Within ML-r2SCAN shifted to the HSE06 gap, RbCoZnH6 in No. 149 is found to have an ideal PCE at 0.5 μm absorber thickness (direct transitions only) of 0.0 %.
CoPO4 in Cmcm was studied in ML-r2SCAN+U shifted to the HSE06 gap, where its ideal PCE at 0.5 μm absorber thickness (direct transitions only) equals 8.6 %.
Within ML-r2SCAN+rVV10 shifted to the HSE06 gap, LiNa2CeCl8 in No. 10 is found to have an ideal PCE at 0.5 μm absorber thickness (direct transitions only) of 20.7 %.
C3H9O3NS in No. 19 was studied in ML-r2SCAN shifted to the HSE06 gap, where its ideal PCE at 0.5 μm absorber thickness (direct transitions only) equals 0.0 %.
Within ML-r2SCAN+rVV10 shifted to the HSE06 gap, Y3BiSe6 in No. 36 is found to have an ideal PCE at 0.5 μm absorber thickness (direct transitions only) of 20.7 %.
C15H13Br4NO4 in P-1 was studied in ML-r2SCAN+rVV10 shifted to the HSE06 gap, where its ideal PCE at 0.5 μm absorber thickness (direct transitions only) equals 0.5 %.
Within ML-r2SCAN+rVV10 shifted to the HSE06 gap, RbAgYCl5 in No. 15 is found to have an ideal PCE at 0.5 μm absorber thickness (direct transitions only) of 0.0 %.
Within ML-r2SCAN+U shifted to the HSE06 gap, Lu2TiNi2Sb3O12 in No. 5 is found to have an ideal PCE at 0.5 μm absorber thickness (direct transitions only) of 11.9 %.
Ca2AcNbGaN5 in No. 1 was studied in ML-r2SCAN shifted to the HSE06 gap, where its ideal PCE at 0.5 μm absorber thickness (direct transitions only) equals 3.2 %.
Within ML-r2SCAN+rVV10 shifted to the HSE06 gap, TiSnSe3 in Pnma is found to have an ideal PCE at 0.5 μm absorber thickness (direct transitions only) of 19.0 %.
Sc2AlV4FeO16 in No. 4 was studied in ML-r2SCAN shifted to the HSE06 gap, where its ideal PCE at 0.5 μm absorber thickness (direct transitions only) equals 0.4 %.
Within ML-r2SCAN+U shifted to the HSE06 gap, Tl2MgTiF6 in No. 139 is found to have an ideal PCE at 0.5 μm absorber thickness (direct transitions only) of 0.8 %.
Within ML-r2SCAN+U shifted to the HSE06 gap, CaMn(SO4)2 in No. 148 is found to have an ideal PCE at 0.5 μm absorber thickness (direct transitions only) of 0.0 %.
BaGaAlTe4 in No. 2 was studied in ML-r2SCAN+rVV10 shifted to the HSE06 gap, where its ideal PCE at 0.5 μm absorber thickness (direct transitions only) equals 12.8 %.
Within ML-r2SCAN+rVV10 shifted to the HSE06 gap, K4BaV2Se8 in Ibam is found to have an ideal PCE at 0.5 μm absorber thickness (direct transitions only) of 23.7 %.
LiCaNb2H5F4 in No. 33 was studied in ML-r2SCAN shifted to the HSE06 gap, where its ideal PCE at 0.5 μm absorber thickness (direct transitions only) equals 14.9 %.
Within ML-r2SCAN shifted to the HSE06 gap, Na4MgGe2Se6 in No. 5 is found to have an ideal PCE at 0.5 μm absorber thickness (direct transitions only) of 4.5 %.
Within ML-r2SCAN shifted to the HSE06 gap, Mg3Si3H6N8 in No. 122 is found to have an ideal PCE at 0.5 μm absorber thickness (direct transitions only) of 0.0 %.
MgBi2B4O10 in No. 2 was studied in ML-r2SCAN shifted to the HSE06 gap with spin–orbit coupling, where its ideal PCE at 0.5 μm absorber thickness (direct transitions only) equals 0.0 %.
Na14H12Al2O4 in No. 14 was studied in ML-r2SCAN+rVV10 shifted to the HSE06 gap, where its ideal PCE at 0.5 μm absorber thickness (direct transitions only) equals 0.0 %.
Na2AgF4 in P21/c was studied in ML-r2SCAN shifted to the HSE06 gap, where its ideal PCE at 0.5 μm absorber thickness (direct transitions only) equals 1.1 %.
Within ML-r2SCAN shifted to the HSE06 gap, LaC6N9 (lanthanum dicyanamide) in No. 63 is found to have an ideal PCE at 0.5 μm absorber thickness (direct transitions only) of 0.0 %.
C8H24As6TeN2RbO12 in No. 148 was studied in ML-r2SCAN+rVV10 shifted to the HSE06 gap, where its ideal PCE at 0.5 μm absorber thickness (direct transitions only) equals 1.6 %.
Within ML-r2SCAN+rVV10 shifted to the HSE06 gap, Cs2Dy2PaSe6 in C2/m is found to have an ideal PCE at 0.5 μm absorber thickness (direct transitions only) of 14.5 %.